# Learned estimates of DFT results for known or invented materials

Compound, Space group, Functional, Surface energy [J/m²]
InRh5Mg3 (01-11), "P-3m1, trigonal", ML-r2SCAN, 1.77
Y2Te3 (01-15), "R-3m, rhombohedral", ML-r²SCAN+rVV10, 0.45